| compound | symmetry | method | result |
|---|---|---|---|
| Ca7Sc2O10 | C2/m | ML-r²SCAN | effective mass (holes) 2.3 m_0 |
| InBrF2 | P3221 | ML-r2SCAN+rVV10 | enthalpy of formation -2.1 eV per atom |
| InVF6 | R-3 | ML-r2SCAN+U and HSE06 | static dielectric constant ε0 5.9 |
| Y2MgPdO6 (011) | P21/c | ML-r²SCAN | E_vac − E_VBM 4.7 eV |